Rough figures, taken from calculations and perturbed at random

crystal & symmetry & system & theory & transition level for +2/-1 relative to the VBM [eV] \\
\hline
monoclinic ZrO2 & P21/c & N in place of one O atom & approximate HSE06 & 1.89 \\